Approximate values: calculated results with some random noise added.

For sample 5 of the contact of amorphous Ti0.50Si0.50 on silicon with Si replaced by B at plane 4, site 1 (4 Si neighbours), the segregation energy relative to the bulk at the approximate r2SCAN (Ansatz, on VASP's structure, k points: 4) level of theory is about -1.0 eV.
Here the segregation energy relative to the bulk for Al for Si in plane 3 (site 1, with 1 Ge and 3 Si as neighbours) at a contact of amorphous Ti0.50(Si,Ge)0.50 on Si0.5Ge0.5, wide sample 3 is given by approximate HSE06+SOC as -0.2 eV.
With the approximate r2SCAN (Ansatz, unrelaxed) functional, the segregation energy relative to the bulk for P substituting for Ge in the amorphous layer at the Ti0.50(Si,Ge)0.50/Si0.5Ge0.5 interface (site 3, coordinated by 4 Ti, 2 Ge and 1 Si, sample 4) works out to about -1.38 eV.
Next is Ga_Si in the film at the a-Ti0.50Si0.50/Si interface (sample 9, site 5, neighbors: 7 Ti, 1 Si), where approximate HSE06 (VASP, unrelaxed) puts the segregation energy relative to the bulk at about -0.8 eV.
Result for wide sample 3 of the Si/amorphous Ti0.50Si0.50 junction with Si replaced by S at site 6 of the film (coordination shell of 7 Ti and 2 Si), approximate HSE06+SOC level, segregation energy relative to the bulk: -1.8 eV.
Applied to As for Si in plane 2 (site 2, with 1 Co and 4 Si as neighbours) at a contact of amorphous Co0.50Si0.50 on Si, sample 1, approximate r2SCAN (Ansatz, on VASP's structure, k points: 4) gives the segregation energy relative to the bulk as about -0.64 eV.
With exchange and correlation described by approximate HSE06+SOC, the segregation energy relative to the bulk for substitutional Sb on Ge site 7 (1 Ti, 2 Ge and 1 Si neighbors) in plane 2 of the amorphous Ti0.50(Si,Ge)0.50/Si0.5Ge0.5 contact (wide sample 9) is about -1.63 eV.
Entry for sample 10 of the contact of amorphous Ti0.50Si0.50 on silicon with Si replaced by In at plane 3, site 2 (4 Si neighbours): approximate r2SCAN (VASP, relaxed, spin orbit: False) segregation energy relative to the bulk = about -1.23 eV.
If approximate HSE06+SOC is used for In substituting for Ge in plane 1 (site 3, 2 Ge and 2 Si neighbors) at the a-Ti0.50(Si,Ge)0.50/Si0.5Ge0.5 interface, sample 7, the resulting segregation energy relative to the bulk is -1.3 eV.
This section concerns Ga for Si in the film (site 10, with 7 Ni and 2 Si as neighbours) at a contact of amorphous Ni0.50Si0.50 on Si, sample 3, whose segregation energy relative to the bulk in approximate HSE06+SOC is -1.2 eV.
Based on approximate r2SCAN (VASP, relaxed), the segregation energy relative to the bulk for Sb for Si in plane 1 (site 1, with 2 Pt and 2 Si as neighbours) at a contact of amorphous Pt0.50Si0.50 on Si, sample 2 is estimated at about -1.19 eV.
As for the Si/amorphous Ti0.50Si0.50 interface (sample 11) with S in place of Si at site 3 of layer 1 (neighboring atoms: 6 Ti and 2 Si), the segregation energy relative to the bulk with approximate HSE06+SOC comes out at about -2.97 eV.
The approximate r2SCAN (VASP, relaxed) functional places the segregation energy relative to the bulk for Al for Si in plane 4 (site 3, with 4 Si as neighbours) at a contact of amorphous Ti0.50Si0.50 on Si, wide sample 3 at -0.9 eV.
The table lists the approximate r2SCAN (Ansatz, on VASP's structure) segregation energy relative to the bulk for substitutional P on Si site 3 (2 Ti, 1 Ge and 2 Si neighbors) in plane 1 of the amorphous Ti0.62(Si,Ge)0.38/Si0.5Ge0.5 interface (sample 1) as about -1.10 eV.
With exchange and correlation described by approximate HSE06 (VASP, unrelaxed, spin: True), the segregation energy relative to the bulk for the Si/amorphous Ti0.50Si0.50 interface (sample 23) with Al in place of Si at site 1 of layer 1 (neighboring atoms: 1 Ti and 4 Si) is -1.21 eV.
For sample 1 of the contact of amorphous Ti0.50Si0.50 on silicon with Si replaced by B at plane 5, site 2 (4 Si neighbours), approximate r2SCAN (VASP, relaxed, cutoff ev: 450) gives the segregation energy relative to the bulk as -0.51 eV.
The approximate r2SCAN (VASP, relaxed) number for the segregation energy relative to the bulk of C in a void of the film (site 2, with no as neighbours) at a contact of amorphous Ti0.50Si0.50 on Si, sample 8 is -0.22 eV.
